At the ML-DFT-r2SCAN level, the strontium potassium niobium oxide Sr7KNb2O12 (R32, rhombohedral) shows a phonon free energy at 200 K of 34 meV per atom. At the ML-r²SCAN+rVV10 level, the francium potassium silver phosphide Fr2KAg3P2 (R-3m, rhombohedral) shows a Young modulus of 29 GPa. According to ML-r²SCAN+U shifted to the HSE06 gap, VZnInCu5O11 (P1) has an energy at which direct absorption first reaches 10 per micrometre of 1.7 eV. According to ML-DFT-r2SCAN, Ti2Bi2CsO5S2 (P4/mmm, tetragonal) has a reflectance (λ = 550 nm) of 22 %. According to ML-DFT-r2SCAN, MgV4Ru5 (P4/mmm) has a spectral extent of optical hyperbolicity of 0.00 eV. At the ML-DFT-r2SCAN level, TaVPd4 intermetallic (Pmmm, orthorhombic) shows a bulk modulus (K) of 196 GPa. According to ML-DFT-r2SCAN, the iridium niobium sulfide IrNb3S6 (P6_322, hexagonal) has a solar absorptance of an opaque sample of 59 %. At the ML-r²SCAN+rVV10 level, the thallium silver barium chloride TlAgBa2Cl6 (R3, rhombohedral) shows a hole effective mass along c of 3 m_0. According to ML-DFT-r2SCAN, Hf2Ni9Sn intermetallic (P4/mmm, tetragonal) has an interband part of Im ε(ω) at a photon energy of 2 eV of 30. According to ML-DFT-r2SCAN, the strontium cadmium titanium nitride SrCdTi2N4 (P4mm, tetragonal) has a maximum shear piezoelectric response d_shear of 18 pC/N. According to ML-HSE06 + SOC, the Al0.75Ge0.25–Al0.8125Ga0.1875As0.875P0.125 heterointerface, (001) orientation, at the in-plane lattice constant of Si0.875Ge0.125 has an estimated band gap of Al0.8125Ga0.1875As0.875P0.125 of 1.5 eV. At the ML-DFT-r2SCAN level, GeSi2 (P-6m2) shows a bulk-to-shear modulus ratio of 1.4.